Estimated by a model fitted to DFT

film of hexagonal MoSe2 (0001) on hexagonal MoS2 (0001) | surrogate r2SCAN+rVV10 | work of interfacial separation: 0.41 J m⁻²
film of tetragonal Zr2Si (211) on tetragonal Nb4O5 (100) | surrogate r2SCAN+rVV10 | work of interfacial separation: 3.6 J m⁻²
film of orthorhombic BiInO3 (100) on PuBr3-type DyCl3 (010) | surrogate r2SCAN+rVV10 | work of interfacial separation: 0.44 J m⁻²
film of tetragonal TaRu (101) on hexagonal Pd2Ge (11-21) | surrogate r2SCAN+rVV10 | work of interfacial separation: 3.63 J m⁻²